NpI2 (space group P-3m1) by ML-r²SCAN+rVV10 -> density of states at the Fermi energy 0.355 per eV per atom
O1 Si1 Te1 (space group P2$_{1}$/c) by ML-r²SCAN+rVV10 shifted to the HSE06 gap -> E$_{onset}$ (direct absorption, α = 1/μm) 2.98 eV
Ba3 F2 Lu2 O5 (space group I4/mmm) by ML-r2SCAN -> dimensionless Fröhlich coupling strength for electrons 3.59
Mg1 Mn6 Pt8 Sr15 Zr12 (space group I4mm) by ML-r2SCAN -> spin polarization at the Fermi level -5 %